Estimated by a model fitted to DFT

formula & theory & work of separation [J/m^2] \\
\hline
cubic MgAl$_{2}$O$_{4}$(100)/tetragonal LaCuOS(001) junction & ML-estimated r2SCAN+rVV10 & 1.8 \\
α-Pt$_{2}$Si(100)/orthorhombic TiSi(001) junction & ML-estimated r2SCAN+rVV10 & 2.9 \\